Surrogate-model predictions

Pm-3m ZrRu (110)/Pm-3m LaMg (100) | ML-predicted r2SCAN+rVV10 | work of separation: 2.5 J m⁻²
P-4m2 InGaSb2 (001) [zincblende (100)]/F-43m Li2AgSb (100) | ML-predicted r2SCAN+rVV10 | work of separation: 1.23 J m⁻²
Im-3m tantalum (100)/P-6m2 zirconium monotelluride (11-20) | ML-predicted r2SCAN+rVV10 | work of separation: 2.64 J m⁻²
P63/mmc beryllium (0001)/P-62m Pt2Ge (10-11) | ML-predicted r2SCAN+rVV10 | work of separation: 3.28 J m⁻²
P4/mmm MnIr(112) on P63/mmc Ti(10-11) | ML-predicted r2SCAN+rVV10 | work of separation: 5.04 J m⁻²
P63/mmc thallium (10-11)/P42/mmc platinum(II) sulfide (100) | ML-predicted r2SCAN+rVV10 (remark: this method failed a lab check: work of separation) | work of separation: 1.79 J m⁻²
Pm-3m TmMg (100)/Pbcn rhodium(III) oxide (100) | ML-predicted r2SCAN+rVV10 (remark: this method failed a lab check: work of separation) | work of separation: 5.39 J m⁻²
R-3m Al4C3(0001) on P42/mnm FeGa3(111) | ML-predicted r2SCAN+rVV10 | work of separation: 1.24 J m⁻²
ruthenium aluminide (110)/lithium chloride (110) stack | ML-predicted r2SCAN+rVV10 (remark: this method failed a lab check: a work of adhesion's change between two substrates) | work of separation: 0.62 J m⁻²
Fm-3m KI(110) on P42/mnm Bi2MgO6(110) | ML-predicted r2SCAN+rVV10 | work of separation: 0.76 J m⁻²
P63/mmc lanthanum (0001)/Pm-3m TmIn3 (100) | ML-predicted r2SCAN+rVV10 | work of separation: 2.3 J m⁻²
6H silicon carbide (0001)A/P63/mmc molybdenum ditelluride (0001) | ML-predicted r2SCAN+rVV10 | work of separation: 0.57 J m⁻²
R-3m strontium orthovanadate (0001)/Fd-3m magnesium aluminate (111) | ML-predicted r2SCAN+rVV10 | work of separation: 2.63 J m⁻²
I4/mmm indium (001)/I4/mmm lanthanum oxytelluride (103) | ML-predicted r2SCAN+rVV10 (remark: this method failed a lab check: work of separation) | work of separation: 0.63 J m⁻²
Pm-3m ruthenium aluminide (110)/R-3m Pt2Te3 (0001) | ML-predicted r2SCAN+rVV10 | work of separation: 1.59 J m⁻²
R-3m antimony (01-15)/R-3m bismuth (01-12) | ML-predicted r2SCAN+rVV10 | work of separation: 0.62 J m⁻²